Within ML-r2SCAN+rVV10, amorphous Si50H34Zr16 at 2.148 g/cm³ (remark: a learned potential made the glass) is found to have a Young's modulus of elasticity of 94 GPa. Ti(Al) in trigonal ScAlTeO6 (P-31c) (in the growth that favours it most) was studied in ML-r2SCAN with HSE06 band edges (remark: further charges may be stable), where its defect formation energy E^f for a mid-gap Fermi level equals 0.5 eV. hexagonal K3YSn2Te7 (P63/mcm) was studied in ML-HSE06, where its estimated band gap equals 0.8 eV. amorphous germanium aluminum lanthanum oxynitride (Ge0.61Al0.34La0.05O0.94N0.576) was studied in ML-r²SCAN (remark: a learned potential made the glass), where its formation energy per atom equals -1.9 eV atom⁻¹.